Estimated by a model fitted to DFT

- baddeleyite-type hafnium dioxide, substitutional La on the Hf site adjacent to substitutional Fe on the Hf site (La_Hf–Fe_Hf): surrogate HSE06 E_bind for Fe_Hf⁻ + La_Hf⁻ -> (Fe_Hf-La_Hf)²⁻ (energy released on pairing) 0.09 eV